RhAsS (Pca2₁), (100) face, from the bulk band edges by ML-DFT (r2SCAN) -> electron affinity 4.34 eV
K₂Si₆Hg₆PbO₂₁ (Cm), (001) face, from the bulk band edges by ML-r2SCAN+U -> electron affinity 4.47 eV
Nb3N5 (Cmcm), (001) surface, from the bulk band edges by ML-DFT (r2SCAN) -> electron affinity 4.01 eV
Sr₆SnNb₄O₁₈ (R3̄m), (011̄5) face, from the bulk band edges by ML-hybrid DFT (HSE06) -> electron affinity 2.20 eV